Neither calculated nor measured, every value below is a machine-learned model's estimate of what the named method would find. Some random noise has been added.

Note that the ML-hybrid DFT (HSE06) binding energy of the complex (energy cost of separating the pair) for neutral defects for Bi on Ge's site next to interstitial F in diamond-cubic Ge (Fd-3m) is about 1.3 eV.
When a film of Ag(111) on B-type pentoxide-type Nb2O5(111) with a sheet density of 3.0e14 oxygen atoms per cm² at the interface (remark: not checked against measurements) is treated with ML-DFT (r2SCAN), the relaxed work of separation (cost per unit area of detaching the film, with the impurity on the more favourable face) is 1.05 J/m^2.
Going by ML-hybrid DFT (HSE06), the binding energy of the complex for neutral defects (positive means attraction) for a defect pair of an interstitial Sc atom and an interstitial Ta atom in monoclinic ordered Hf0.5Zr0.5O2 (Pc, monoclinic, an ordered alloy) should be -0.3 eV.
Within ML-hybrid DFT (HSE06), the Eb for neutral defects (isolated defects minus complex) for interstitial N next to interstitial Zr in InGaZnO4 (P2/m, an ordered alloy) comes to 3.7 eV.
Here the interfacial segregation energy for tellurium at a site normally held by Ge at the interface of Ge(001) with an overlayer of Ti2AlC (MAX phase) (remark: an idealized interface) is given by ML-DFT (r2SCAN) as -2.43 eV.
Density functional theory with ML-hybrid DFT (HSE06) puts the stepwise interstitial binding energy for a single manganese interstitial added to a cluster of three Sn substituted next to a vacancy in α-germanium (remark: all defects neutral) at 1.9 eV.
If you need the work of separation after relaxation for a film of TiN(001) on SiO2(0001) (quartz type) with chlorine at an areal density of 9.7 nm^-2 at the interface (remark: this method failed a lab check: a work of adhesion's change between two substrates), ML-r2SCAN+rVV10 gives about 0.4 J/m^2.
The ML-hybrid DFT (HSE06) value of the E<sub>bind</sub> (positive if bound) for neutral defects for a silicon substitutional on sulfur adjacent to a copper substitutional on molybdenum in molybdenite (MoS<sub>2</sub>) (No. 194) is 1.5 eV.
Property: bulk-to-interface segregation energy; system: the Cr3Ga/Si(001) heterointerface hosting a single aluminum interstitial (remark: an idealized interface); ML-DFT (r2SCAN) value: about -2.5 eV.
Here the separation energy per unit area (after relaxation, impurity kept on the side that minimizes the energy) for the Rh(001)/O-terminated delafossite-type PdCoO2(0001) junction incorporating boron impurities at 2.4e14 cm⁻² (remark: not checked against measurements) is given by ML-DFT (r2SCAN) as 2.1 J/m^2.
According to ML-DFT (r2SCAN), the segregation energy (final minus initial energy as the dopant leaves the semiconductor interior for the best interface site) for an extra carbon atom between lattice sites located at the Ge(111)/Au boundary (remark: an idealized interface) equals -1.6 eV.
